Estimates, from a fitted model

Columns: ML-estimated band gap [electron volts]; ML-estimated formation energy [eV/atom]; ML-estimated Debye temperature Θ_D [K]; ML-estimated high-frequency dielectric constant; ML-estimated highest zone-centre phonon frequency [cm-1]
Mo<sub>0.4</sub>Te<sub>0.6</sub>O<sub>2</sub>: 2.87 -1.48 280 5.2 893
Li<sub>2</sub>CdSe<sub>4</sub>Si: 2.82 -0.97 230 5.1 461
Nd<sub>2</sub>Te<sub>0.09</sub>S<sub>2.91</sub>: 2.53 -2.35 290 7.2 318
K<sub>3</sub>La<sub>0.96</sub>Ce<sub>0.04</sub>P<sub>2</sub>O<sub>8</sub>: 7.51 -2.95 400 2.69 1082
thulium aluminum manganese oxide (TmAlMnO<sub>4</sub>): 4.22 -3.29 520 3.53 764
erbium hafnium zirconium sulfide (ErHf<sub>0.03</sub>Zr<sub>0.97</sub>S<sub>4</sub>): 1.73 -1.91 290 7.3 384
SnI1.25Cl0.75: 2.86 -0.72 130 6.6 198
CdSrSiSe<sub>4</sub>: 2.91 -1.14 210 5.7 429
Cu<sub>1.85</sub>Zn<sub>0.66</sub>Mg<sub>0.44</sub>Ge<sub>0.2</sub>Sn<sub>0.8</sub>S<sub>4.1</sub>: 1.56 -0.65 310 6.8 395
magnesium indium telluride (Mg<sub>5</sub>InTe<sub>8</sub>): 1.43 -0.79 180 6.9 281
Ba<sub>3</sub>Gd<sub>2</sub>P<sub>4</sub>Se<sub>16</sub>: 2.28 -1.17 180 6.0 438
BiFeSbSe<sub>4</sub>: 0.40 -0.32 170 13.9 235
P3m1 BaAlSi0.85Pt0.15H: 0.62 -0.57 330 11.2 1178
Eu0.33SePb0.67: 0.85 -1.10 180 14.4 106
CsLi<sub>3</sub>Ge<sub>2</sub>O<sub>6</sub>: 5.47 -2.20 410 2.83 858
tungsten molybdenum sulfide (W<sub>0.8</sub>Mo<sub>0.2</sub>S<sub>2</sub>) (P6<sub>3</sub>/mmc, hexagonal): 2.05 -0.92 270 11.4 465